Predictions of a model fitted to DFT (not simulated directly):

Al3CrO6 (Pc) | ML-r²SCAN+U+rVV10 | G-modulus: 155 GPa
MgSN4·5H2O (P-1) | ML-r²SCAN+rVV10 | G-modulus: 13.7 GPa
Bi8C6O3Sc12Se5 (Cmme) | ML-r2SCAN meta-GGA | G-modulus: 30.1 GPa
Ca3LaTi6W4Zr18 (Pm) | ML-r2SCAN meta-GGA | G-modulus: 32.9 GPa
ordered Cs0.5Na0.5MgGe2O5F (C2/m) | ML-DFT (PBEsol) | G-modulus: 30.6 GPa
CaNi2P2 (P4/nmm) | ML-r2SCAN meta-GGA | G-modulus: 62 GPa
Sr2TmInSe5 (Cmc21) | ML-r²SCAN+rVV10 | G-modulus: 24.6 GPa
Hf2LaO4Ti (Cmcm) | ML-r2SCAN meta-GGA | G-modulus: 96 GPa
BaCuNiSi (P-6m2) | ML-r2SCAN meta-GGA | G-modulus: 30.7 GPa
TlBeB5S10 (P63/mmc) | ML-r2SCAN meta-GGA | G-modulus: 13.7 GPa
Y3Ni4B4N3 (I4/mmm) | ML-r2SCAN meta-GGA | G-modulus: 107 GPa
BS3Tm4 (Cmmm) | ML-r2SCAN meta-GGA | G-modulus: 70 GPa